Surrogate-model predictions

{"formula": "C2/m As2Te3 (100) with a P-6m2 ZrTe (11-20) overlayer", "xc": "estimated r2SCAN+rVV10", "remark": "this method failed a lab check: work of separation", "interfacial work of separation [J/m²]": 1.06}
{"formula": "Pm-3n Nb3Sn(100) on I4/mmm TiGa3(001)", "xc": "estimated r2SCAN+rVV10", "interfacial work of separation [J/m²]": 3.37}
{"formula": "R3m KBrO3 (11-20) with an I-42m Cu2HgGeS4 (110) overlayer", "xc": "estimated r2SCAN+rVV10", "interfacial work of separation [J/m²]": 0.48}
{"formula": "I-42d MgSiAs2(001) on P4mm PbTiO3(210)", "xc": "estimated r2SCAN+rVV10", "interfacial work of separation [J/m²]": 1.31}
{"formula": "F-43m ZnSe (111)B with a Fm-3m PtSn2 (111) overlayer", "xc": "estimated r2SCAN+rVV10", "remark": "this method failed a lab check: work of separation", "interfacial work of separation [J/m²]": 0.89}
{"formula": "Pm-3n Nb3Pt (110) with an Im-3m W (110) overlayer", "xc": "estimated r2SCAN+rVV10", "interfacial work of separation [J/m²]": 5.12}
{"formula": "P63/mmc WS2 (0001) with a Fm-3m NiSi2 (111) overlayer", "xc": "estimated r2SCAN+rVV10", "remark": "this method failed a lab check: work of separation", "interfacial work of separation [J/m²]": 0.32}
{"formula": "P6/mmm LaCu2 (0001) with a Pm-3m TaIr3 (111) overlayer", "xc": "estimated r2SCAN+rVV10", "interfacial work of separation [J/m²]": 3.73}
{"formula": "P42/mnm V8N (100) with a Fddd TiGe2 (010) overlayer", "xc": "estimated r2SCAN+rVV10", "interfacial work of separation [J/m²]": 3.92}
{"formula": "Fd-3m C (111) with a Cmcm YSi (010) overlayer", "xc": "estimated r2SCAN+rVV10", "remark": "this method failed a lab check: work of separation", "interfacial work of separation [J/m²]": 3.56}
{"formula": "Fm-3m PtIn2 (110) with a P63/mmc Ta2AlC (0001) overlayer", "xc": "estimated r2SCAN+rVV10", "interfacial work of separation [J/m²]": 3.64}
{"formula": "Cmcm TiSi2 (001) with an I4/mmm Pt2Si (112) overlayer", "xc": "estimated r2SCAN+rVV10", "interfacial work of separation [J/m²]": 2.84}